Properties predicted by machine learning (not calculations).

Calculations on a dilute Sn solute in Rh (Fm-3m) with ML-r2SCAN yield a solution enthalpy referenced to the pure solute element of -0.70 eV.

Calculations on scandium dissolved at low concentration in Pt with ML-r2SCAN yield a solution enthalpy referenced to the pure solute element of -4.37 eV.

With ML-r2SCAN, we obtain for a dilute Sb solute in Sn (I41/amd) a solution enthalpy referenced to the pure solute element of 0.15 eV.